We used a machine-learned model to estimate what the named method would give for every value below; these are not calculations or measurements. Some random noise has been added.

The estimated r2SCAN prediction for the interface segregation energy of the C interstitial at the Co/Ge(110) interface (remark: an idealized interface) is about -3.9 eV.
The predicted energy of segregation (dopant at the optimal interface site minus dopant in the semiconductor) for Hf3Si2 on Ge(111) with a single Al interstitial at the interface (remark: an idealized interface), using estimated r2SCAN, is about -2.8 eV.
Checked the estimated r2SCAN segregation energy (energy change on moving the dopant from inside the semiconductor to its most stable interface site) for an extra Zr atom between lattice sites at the buried interface of amorphous La0.9Ga0.1O1.5-covered SiGe(001) (remark: an idealized interface; a learned potential made the glass) and got -4.93 eV.
Note that the estimated r2SCAN best-site segregation energy (interface minus semiconductor interior) for substitutional Be at the interface of Si(001) with an overlayer of amorphous B0.9Hf0.1O1.55 (remark: an idealized interface; a learned potential made the glass) is about -0.90 eV.
Property: interfacial segregation energy (energy at the preferred interface site, taking the semiconductor interior as zero); system: N occupying one Ge site sitting between the GdSi2 film and the Ge(111) surface (remark: an idealized interface); estimated r2SCAN value: about -3.8 eV.
